ML estimates for possibly hypothetical materials (not simulated directly)

crystal & symmetry & system & functional & remark & result \\
\hline
TiPtGe(110)/ZrSe2(0001) stack & - & - & ML-r2SCAN+rVV10 & this method failed a lab check & ideal work of separation 1.04 J/m^2 \\
InTe3 & P1, triclinic & - & ML-hybrid DFT (HSE06) & - & electronic contribution to the dielectric constant 12.3 \\
InTaO4(010)/Ga(010) interface & - & - & ML-r2SCAN+rVV10 & this method failed a lab check & ideal work of separation 1.21 J/m^2 \\
NaBa2SbTe & P4/nmm & neutral Te vacancy, Te-rich & ML-r2SCAN+rVV10 & - & formation energy 4.44 eV \\
NiFe2CeGe4 & Cmcm, orthorhombic & - & ML-DFT (r2SCAN) & - & shear modulus 58 GPa \\
IrCo3In2Ge4 & P-4m2, tetragonal & - & ML-DFT (r2SCAN) & - & estimated bandgap 0.00 eV \\
TlBiSe2O8(31-42) surface & R-3, rhombohedral & - & an ML model of the study of adsorption in HSE06+D4 (starting from r2SCAN's structures) & - & energy of adsorption of H2O from the D4-corrected HSE06 hybrid functional -0.79 eV \\
Au8AlGe2 & Immm & - & ML-DFT (r2SCAN) & - & shear modulus 17.9 GPa \\